Estimates, from a fitted model

For each compound: ML-estimated bulk modulus B [GPa]; ML-estimated elastic modulus E [GPa]
Ti2CSe 170 260
Mn2.5Fe0.5Si0.3P0.7 130 200
Sm1.94Bi0.06Ir2O7 200 190
BaMo2TeO8 50 64
Ba2Ru13Rh4 190 220
NdIn5P2Se6S6 35 44
Mg0.52Fe0.48O 160 200
Mg0.21Fe0.79O 150 160
Mo0.2Ru0.8PbO3 100 90
BaCoP 68 90
Ni2Cu(AsO4)2 90 130
BeFe (Pm-3m) 160 250
Zr0.92Er0.08H1.96 (I4/mmm) 110 90
LiBi2Br7 18 19
Ag4As2O7 68 33
Ba3Si2O7 77 90